{"formula": "ZrC (100) contact to single-layer ZrSe₃", "xc": "ML-r²SCAN+rVV10", "unrelaxed interfacial cleavage energy [J m⁻²]": 1.00}
{"formula": "CoSi₂ (110) contact to single-layer SnS", "xc": "ML-r²SCAN+rVV10", "unrelaxed interfacial cleavage energy [J m⁻²]": 1.46}
{"formula": "PdBi₂ contact to single-layer ZrS₃", "xc": "ML-r²SCAN+rVV10", "unrelaxed interfacial cleavage energy [J m⁻²]": 0.36}
{"formula": "Sb (0001) contact to single-layer MoS₂", "xc": "ML-r²SCAN+rVV10", "unrelaxed interfacial cleavage energy [J m⁻²]": 0.26}